Machine-learning estimates, not calculations

Task: estimate the ML-HSE06 result for Be on Al's site next to Lu on Al's site in theta-Al2O3 in C2/m.
Answer: pair binding energy for a Fermi level at the conduction band's bottom 0.21 eV

Q: What does ML-HSE06 give for the Li_i-N_i complex in m-HfO2 (remark: shallow levels aren't counted)?
A: The transition level below conduction band (+3/+2) is 3.9 eV.